Crystal, Symmetry, System, Functional, Remark, Result
bismuth molybdenum oxide BiMoO4, Cmc21, -, ML-r2SCAN+rVV10, -, estimated band gap 0.00 eV
barium tantalum oxide BaTa6O16, Amm2, carbon substituting for oxygen (C_O), "an ML model of the study of a defect (r2SCAN, against HSE06's band edges)", further charges may be stable, "defect's formation energy in mid-gap, under the growth that favours it 1.26 eV"
amorphous Ti66Fe34 oxide, -, -, ML-r2SCAN+rVV10, a learned potential made the glass, density 4.26 g/cm³
TaN on an AlAs(001) substrate, -, -, ML-DFT-r2SCAN, -, interface energy -0.81 J/m²
Ga-terminated Ti2GaC(0001)/Zn(0001) interface, -, -, ML-r2SCAN+rVV10, this method failed a lab check, work of separation 1.66 J/m²
tantalum gallium aluminum carbide Ta4GaAlC2, P-6m2, -, ML-DFT-PBEsol, -, resistivity at 300 K 17.2 μΩ cm
carbon in cobalt at 900 K, -, -, ML-DFT-r2SCAN, -, free energy of segregation to grain boundaries -0.64 eV
amorphous SiO2/HfO2 with an oxide layer of 75% B and 25% Ti, -, -, ML-DFT-r2SCAN, a learned potential made the glass; this method failed a lab check; the HfO2 is largely crystalline, threshold shift -0.097 V
SmRuAsO, P4/nmm, (201) surface, ML-DFT-r2SCAN, -, work function 3.84 eV
strontium nickel protactinium sulfide SrNiPaS3, Cmcm, (110) facet, ML-r2SCAN+rVV10, -, surface energy 0.91 J/m²
RbLaSiTe4, P21/m, -, ML-DFT-HSE06, -, estimated band gap 1.66 eV
YGa6 on a 4H-SiC(0001) substrate, -, -, ML-r2SCAN with HSE06 band edges, this method failed a lab check, electron barrier 1.16 eV
MgZn2As2, I4/m, -, ML-r2SCAN+rVV10, -, hole mass 0.44 m_e
glassy (SiO2)0.45(CaO)0.367(P2O5)0.124(B2O3)0.059, -, -, ML-r2SCAN+rVV10, a learned potential made the glass, formation energy -2.96 eV/atom
Pb2Ac2O7, Ima2, -, "ML-r2SCAN, quasi-harmonic to first order", -, mean linear thermal expansion at 300 K by r2SCAN 8.5 10⁻⁶/K
LaGe2, Fd-3m, (111) surface, ML-DFT-r2SCAN, -, work function 3.42 eV